ZrCl4 (space group P2/m, monoclinic) by ML-DFT-r2SCAN → effective mass of a hole (m*h) 4.0 m_0
NaAu31S16 (space group R-3m) by ML-DFT-r2SCAN → effective mass of a hole (m*h) 2.14 m_0